Machine-learning estimates, not calculations

Task: estimate the ML-HSE06 result for Mo substituting for Al next to Zn on the Al sublattice in α-Al2O3 (remark: shallow levels aren't counted).
Answer: -1/-2 ionization level above the VBM 6.76 eV

Q: What does ML-HSE06 give for Mg on Si's site next to interstitial Zr in zircon, ZrSiO4 (remark: shallow levels aren't counted)?
A: The transition level above valence band (0/-1) is 5.86 eV.

Q: What does ML-HSE06 give for a vacancy on the boron site next to interstitial fluorine in bulk hexagonal BN (remark: shallow levels aren't counted)?
A: The ε(-1/-2) − E_V is 3.66 eV.

Task: estimate the ML-predicted HSE06 result for a single Mn atom replacing Y immediately neighbouring a single Ge atom replacing Y in bixbyite Y2O3 (remark: shallow levels aren't counted).
Answer: transition level above valence band (+3/+2) 0.44 eV

Task: estimate the surrogate HSE06 result for the Be_C-O_i pair in 4H-SiC (remark: shallow levels aren't counted).
Answer: +1/0 thermodynamic level (from VBM) 0.59 eV

Q: What does ML-predicted HSE06 give for the Ge_Ga substitutional defect directly beside P on the O sublattice in InGaZnO4 in P2/m (an ordered alloy) (remark: shallow levels aren't counted)?
A: The location of ε(+4/+2) above the valence band edge is 0.93 eV.

Task: estimate the ML-estimated HSE06 result for Ni on the Hf sublattice next to one O atom in an interstitial position in monoclinic HfO2 (remark: shallow levels aren't counted).
Answer: -2/-4 level relative to the VBM 2.99 eV

Q: What does ML-estimated HSE06 give for a single Te atom replacing O next to an empty Hf lattice site in Hf0.5Zr0.5O2 in hafnia's polar orthorhombic form, with Hf and Zr in alternate (001) planes (remark: shallow levels aren't counted)?
A: The position of the -2/-4 level above the VBM is 3.2 eV.

Q: What does ML-HSE06 give for Be on Si's site next to interstitial Fe in SiGe, ordered as zinc blende (the real alloy is random) (remark: shallow levels aren't counted)?
A: The (0/-1) level measured from the valence band maximum is 0.18 eV.

Q: What does ML-predicted HSE06 give for C on O's site next to W on Ti's site in rutile TiO2 (remark: shallow levels aren't counted)?
A: The ε(+6/+4) referenced to the valence band edge is 2.37 eV.

Task: estimate the surrogate HSE06 result for Al on Si's site next to Ga on Si's site in silicon (remark: shallow levels aren't counted).
Answer: location of ε(-1/-2) above the valence band edge 0.85 eV

Q: What does surrogate HSE06 give for a nearest-neighbor pair of interstitial beryllium and substitutional sodium on the magnesium sublattice in MgO in Fm-3m (remark: shallow levels aren't counted)?
A: The +1/-1 charge-state transition energy above the VBM is 5.89 eV.

Q: What does surrogate HSE06 give for Re on La's site next to Sr on La's site in hexagonal La2O3 (remark: shallow levels aren't counted)?
A: The transition level for -4/-5 relative to the VBM is 5.23 eV.

Q: What does estimated HSE06 give for Al on W's site next to Re on W's site in 2H-WS2 in P63/mmc (remark: shallow levels aren't counted)?
A: The location of ε(0/-1) above the valence band edge is 0.01 eV.

Task: estimate the ML-estimated HSE06 result for Be on Si's site next to Lu on Si's site in β-Si3N4 (remark: shallow levels aren't counted).
Answer: (+1/0) level measured from the valence band maximum 0.31 eV

Task: estimate the surrogate HSE06 result for the F_S-Nb_Mo complex in molybdenite (MoS2) in P63/mmc (remark: shallow levels aren't counted).
Answer: (0/-1) level measured from the valence band maximum 1.08 eV

Task: estimate the ML-estimated HSE06 result for a complex of one Ta atom in place of a host In atom and Ca on the In sublattice at nearest-neighbour separation in bixbyite In2O3 (remark: shallow levels aren't counted).
Answer: (+2/+1) level measured from the valence band maximum 0.04 eV

Q: What does estimated HSE06 give for the K_Sc substitutional defect in the first coordination shell of Zr at a site normally held by Sc in bixbyite Sc2O3 (remark: shallow levels aren't counted)?
A: The transition level for +1/-1 relative to the VBM is 1.21 eV.

Task: estimate the ML-predicted HSE06 result for a Co atom at an interstitial site beside a vacant Te site in ZnTe in F-43m (remark: shallow levels aren't counted).
Answer: transition level above valence band (+1/0) 1.91 eV

Task: estimate the ML-HSE06 result for a nearest-neighbor pair of Sc replacing a Ga atom and As replacing a Ga atom in CuAu-I ordered InGaAs2 (an ordered alloy) (remark: shallow levels aren't counted).
Answer: transition level above valence band (+2/+1) 0.32 eV

Q: What does ML-HSE06 give for Si on the Be sublattice paired with substitutional Hf on the Be site at nearest-neighbour distance in wurtzite BeO (remark: shallow levels aren't counted)?
A: The ε(-2/-3) above the valence band maximum is 9.18 eV.

Task: estimate the estimated HSE06 result for a vacancy on the oxygen site paired with a sodium atom at an interstitial site in α-quartz SiO2 (remark: shallow levels aren't counted).
Answer: 0/-1 level, VBM-referenced 6.55 eV

Q: What does surrogate HSE06 give for the Cu_Zr-Si_Zr pair in monoclinic ZrO2 in P21/c (remark: shallow levels aren't counted)?
A: The thermodynamic -2/-3 level above the valence band is 3.02 eV.

Task: estimate the surrogate HSE06 result for a complex of Ga at a P site and a V_P vacancy in zinc-blende InP in F-43m (remark: shallow levels aren't counted).
Answer: transition level above valence band (+2/+1) 0.33 eV